Neural-network predictions for real and hypothetical materials (not first-principles results):

| formula | space group | system | method | remark | result |
|---|---|---|---|---|---|
| Sb2S6O21 | P-1 | N on O's site | ML-r²SCAN+rVV10 with HSE06 band edges | further charges may be stable | ε(0/-1) − Ev 1.54 eV |
| amorphous N7Te5Se88 | - | - | ML-r²SCAN+rVV10 | a learned potential made the glass | Young's modulus (Y) 13.0 GPa |
| tetragonal Cs2ZnI2Br2 | I4/mmm | - | ML-r²SCAN+rVV10 | - | mh 1.75 mₑ |
| amorphous Co76Ta12Zr12 | - | - | ML-r2SCAN | a learned potential made the glass | energy of formation ΔEf 0.01 eV/atom |
| amorphous Ge–Si–Te–Se (25 at.% Ge, 14 at.% Si, 26 at.% Te and 35 at.% Se) | - | - | ML-HSE06 | a learned potential made the glass | estimated E_gap (excl. tail states) 1.81 eV |
| CuCoPtS4 | Imma | at 300 K | ML-r2SCAN | - | κL (isotopically pure) 19.3 W/mK |
| rhombohedral Er2Cu3Si | R-3m | - | ML-r2SCAN | - | intrinsic resistivity at 300 K 27.2 μΩ-cm |
| orthorhombic ordered BaSn0.5Ge1.5 | Fmmm | - | ML-r2SCAN | - | estimated electronic band gap 0.00 eV |
| fcc copper (100)/orthorhombic antimony trisulfide (100) | - | - | ML-r²SCAN+rVV10 with HSE06 band edges | this method failed a lab check | n-type Schottky barrier 0.60 eV |
| In0.5625Al0.4375As0.4375P0.5625/AlAs1−xSbx (x = 0.875) heterojunction (substrate: InP(001)) | - | - | ML-HSE06 with spin–orbit coupling | this method failed a lab check | valence band lineup (In0.5625Al0.4375As0.4375P0.5625 measured from AlAs0.125Sb0.875) -0.77 eV |
| NbV deposited on amorphous silica | - | - | ML-r2SCAN | a learned potential made the glass; this method failed a lab check | gate electrode EWF 3.93 eV |
| amorphous Ge–Sb–Se (28 at.% Ge, 20 at.% Sb and 52 at.% Se) | - | - | an ML model of a learned potential | - | mass per unit volume 4.87 g/cm3 |